Approximate values: calculated results with some random noise added.

Note that the approximate PBE0 acceptor ionization energy (1−/0) for Ge on Si's site next to Mg on Si's site in beta-Si3N4 (P63/m) is 1.0 eV.
The association energy for neutral defects (positive = bound) for an Al–Ge defect pair (AlY–GeY) in cubic Y₂O₃ (Ia3̄), according to approximate DFT-HSE06, is about 0.90 eV.
Question: For the LaGaO₃–SrTiO₃ heterointerface (substrate: SrTiO₃(001)) (remark: this method failed a lab check: barrier for electrons), what is the conduction band lineup (SrTiO₃ measured from LaGaO₃) in approximate dielectric-dependent hybrid with spin–orbit coupling? Answer: -1.9 eV.
The metastable (3+/4+) CTL below the CBM obtained with approximate DFT-HSE06 for a Ge–N defect pair (GeLa–NO) in A-La₂O₃ is about 3.7 eV.
